Estimated by a model fitted to DFT

ZnO (zinc oxide) in P63mc, No. 186, arsenic interstitial migration, wurtzite, 1+ charge state by ML-predicted r2SCAN meta-GGA -> migration barrier 0.79 eV
wurtzite AlN in P63mc, O on N's site next to interstitial Ni by ML-HSE06 hybrid DFT (remark: shallow levels aren't counted) -> transition level above valence band (+2/+1) 1.58 eV
InGaZnO4 (IGZO) in P2/m, No. 10, magnesium-tungsten pair (MgZn–WGa), ordered alloy by surrogate HSE06 hybrid DFT -> binding energy (positive if they attract) (between neutral defects) 0.01 eV
ordered Hf0.5Zr0.5O2 in Pc, No. 7, beryllium-nitrogen pair (BeZr–NO), ordered alloy by estimated HSE06 hybrid DFT -> binding energy (positive if they attract) (Be_Zr(-2) + N_O(-1) → Be_Zr–N_O(-3)) -0.44 eV
Ga2O3 (gallium oxide) in C2/m, No. 12, V_Ga-mediated Ta_Ga diffusion, β-phase, 1- charge state by ML-estimated r2SCAN meta-GGA -> migration barrier 2.7 eV
α-alumina in R-3c, No. 167, hafnium-potassium pair (Hf_Al–K_i) by estimated HSE06 hybrid DFT -> binding energy (positive if they attract) (Hf_Al(-1) + K_i(-1) → Hf_Al–K_i(-2)) 1.63 eV
wurtzite GaN in P63mc, Y on Ga's site next to interstitial Be by ML-predicted HSE06 hybrid DFT -> binding energy (positive if they attract) (Y_Ga(0) + Be_i(+2) → Y_Ga–Be_i(+2)) 0.37 eV
quartz (silica) in P3221, No. 154, hafnium-sulfur pair (HfSi–SO) by estimated HSE06 hybrid DFT -> binding energy (positive if they attract) (Hf_Si(0) + S_O(+2) → Hf_Si–S_O(+2)) 1.87 eV
3C-SiC in F-43m, Sn on Si's site next to a vacancy of C by surrogate HSE06 hybrid DFT -> binding energy (positive if they attract) (Sn_Si(0) + v_C(0) → Sn_Si–v_C(0)) 1.58 eV
2H-MoS2 in P63/mmc, In on Mo's site next to La on Mo's site by ML-estimated HSE06 hybrid DFT -> binding energy (positive if they attract) (between neutral defects) 0.97 eV
c-boron nitride, gallium-iodine pair (GaN–IN) by ML-HSE06 hybrid DFT (remark: shallow levels aren't counted) -> transition level below conduction band (+3/+2) 5.16 eV
MgO in Fm-3m, As migration by the vacancy mechanism, rock-salt, on Mg's site, paired with a vacancy of Mg, charge +1 by ML-estimated r2SCAN meta-GGA -> migration barrier 3.03 eV
TiSi2 (titanium disilicide) in Fddd, No. 70, V_Si-mediated Sn_Si diffusion, C54 by estimated r2SCAN meta-GGA -> migration barrier 1.16 eV
CaF2 (calcium fluoride) in Fm-3m, No. 225, carbon-hydrogen pair (C_F–H_i) by ML-predicted HSE06 hybrid DFT (remark: shallow levels aren't counted) -> transition level above valence band (-1/-3) 8.3 eV
bixbyite scandium oxide, zirconium-nitrogen pair (Zr_Sc–N_i) by ML-HSE06 hybrid DFT -> binding energy (positive if they attract) (between neutral defects) 3.17 eV
ZrSiO4 (zirconium silicate) in I41/amd, No. 141, arsenic interstitial migration, zircon-type, 1- charge state by ML-estimated r2SCAN meta-GGA -> migration barrier 0.62 eV
2H-tungsten disulfide in P63/mmc, No. 194, carbon-sodium pair (CS–NaW) by ML-estimated HSE06 hybrid DFT -> binding energy (positive if they attract) (C_S(0) + Na_W(-1) → C_S–Na_W(-1)) 1.16 eV
diamond-cubic germanium, tin-fluorine pair (Sn_Ge–F_i) by estimated HSE06 hybrid DFT -> binding energy (positive if they attract) (Sn_Ge(0) + F_i(-1) → Sn_Ge–F_i(-1)) -0.01 eV
monoclinic ZrO2 in P21/c, Ba on Zr's site next to F on O's site by ML-estimated HSE06 hybrid DFT (remark: shallow levels aren't counted) -> transition level above valence band (+2/+1) 0.51 eV
anatase (titanium dioxide), arsenic-lanthanum pair (AsO–LaTi) by ML-predicted HSE06 hybrid DFT (remark: shallow levels aren't counted) -> transition level below conduction band (+6/+4) 1.96 eV
fluorite ceria, cerium vacancy defect paired with a silver-for-cerium substitution by ML-predicted HSE06 hybrid DFT -> binding energy (positive if they attract) (Ag_Ce(-1) + v_Ce(+1) → Ag_Ce–v_Ce(0)) 1.12 eV
rutile tin dioxide in P42/mnm, No. 136, lanthanum-zinc pair (LaSn–ZnSn) by ML-predicted HSE06 hybrid DFT -> binding energy (positive if they attract) (La_Sn(0) + Zn_Sn(0) → La_Sn–Zn_Sn(0)) 1.41 eV
monoclinic hafnium oxide, selenium-zirconium pair (SeO–ZrHf) by ML-HSE06 hybrid DFT -> binding energy (positive if they attract) (Se_O(+6) + Zr_Hf(0) → Se_O–Zr_Hf(+6)) -0.06 eV
CdTe (cadmium telluride) in F-43m, No. 216, V_Cd-mediated Hf_Cd diffusion, zinc-blende, 2- charge state by ML-r2SCAN meta-GGA -> migration barrier 1.43 eV
zinc blende Si0.5Ge0.5 in F-43m, No. 216, carbon-nitrogen pair (C_i–N_i), ordered alloy by estimated HSE06 hybrid DFT (remark: shallow levels aren't counted) -> transition level below conduction band (0/-1) 0.48 eV
GaAs (gallium arsenide) in F-43m, No. 216, germanium interstitial migration, zinc-blende, 2- charge state by surrogate r2SCAN meta-GGA -> migration barrier 0.93 eV
bixbyite indium oxide, germanium-iron pair (Ge_In–Fe_i) by ML-estimated HSE06 hybrid DFT (remark: shallow levels aren't counted) -> transition level above valence band (+2/+1) 2.22 eV
tetragonal SrTiO3 in I4/mcm, Li on Ti's site next to Zr on Sr's site by ML-HSE06 hybrid DFT -> binding energy (positive if they attract) (between neutral defects) 5.31 eV
ZnTe (zinc telluride) in F-43m, No. 216, indium interstitial migration, zinc-blende, 3+ charge state by ML-predicted r2SCAN meta-GGA -> migration barrier 1.18 eV
diamond cubic Si in Fd-3m, interstitial F next to interstitial N by estimated HSE06 hybrid DFT -> binding energy (positive if they attract) (between neutral defects) 2.43 eV
A-lanthanum oxide, fluorine-iron pair (FO–FeLa) by ML-estimated HSE06 hybrid DFT -> binding energy (positive if they attract) (Fermi level at mid-gap) 0.25 eV
cubic indium phosphide in F-43m, No. 216, gallium-nitrogen pair (GaP–NP) by ML-HSE06 hybrid DFT -> binding energy (positive if they attract) (Ga_P(+4) + N_P(0) → Ga_P–N_P(+4)) 0.36 eV